Values estimated by a neural network for possibly hypothetical materials:

compound; space group; case; theory; remark; result
amorphous As79Si21 oxide; -; -; ML-DFT-r2SCAN; a learned potential made the glass; static dielectric constant 7.22
R-3 MgTiO3(0001) on I4/mmm Ca4Bi2O(001); -; -; ML-r²SCAN+rVV10 with HSE06 band edges; -; valence band offset of MgTiO3 with respect to Ca4Bi2O -5.03 eV
CaPdPtIn5 intermetallic; No. 44; (100) slab; ML-DFT-r2SCAN; -; vacuum work function 4.16 eV
potassium yttrium plutonium selenide (K8Y27Pu24Se9); No. 102; -; ML-r²SCAN+rVV10; -; formation energy per atom -0.54 eV atom⁻¹
Sc (0001)–Mg-terminated KMgF3 (001) (cubic perovskite structure) interface; -; -; ML-r²SCAN+rVV10 with HSE06 band edges; -; barrier height ΦBn 2.65 eV
SrY2Te4; I-42d; -; ML-r²SCAN+rVV10 and HSE06; -; static relative permittivity 20.4
amorphous Si42Se41As17; -; -; ML-r²SCAN+rVV10; a learned potential made the glass; dens. 3.44 g/cm3
cesium lead sulfide (Cs2PbS3); No. 2; S monovacancy, at the chemical potential limit most favorable to the defect; ML-r²SCAN+rVV10 with HSE06 band edges; further charges may be stable; midgap formation energy 0.49 eV
Co2FeAl (110)/SnO (001) interface; -; -; ML-r²SCAN+rVV10 with HSE06 band edges; this method failed a lab check; barrier height ΦBn -0.17 eV
ordered Ca0.5Ba0.5Se; No. 160; Co on the Ca site; ML-r²SCAN+rVV10 with HSE06 band edges; further charges may be stable; E(0/-) - E_VBM 1.99 eV
rubidium indium telluride (Rb3InTe3); No. 12; -; ML-r²SCAN+rVV10; -; hole mass 2.48 mₑ
amorphous Hf0.95Zr0.05O1.8N0.14; -; -; ML-DFT-r2SCAN; a learned potential made the glass; static dielectric constant 20.4
Al3 N5 Si1 Zn1; No. 17; -; ML-DFT-r2SCAN; -; static relative permittivity 8.6
SrIn3Ga2 intermetallic; No. 71; -; ML-r²SCAN, quasi-harmonic to first order; -; αV/3 at 300 K (r2SCAN) 20.0 10⁻⁶/K
copper tin telluride (Cu2SnTe3); No. 9; native Sn interstitial; ML-DFT-HSE06; further charges may be stable; E(0/-) - E_VBM 0.44 eV
K6 Mg2 P1 S12 Sb1 Zn2; No. 12; -; ML-DFT-r2SCAN; -; hole mass 2.98 mₑ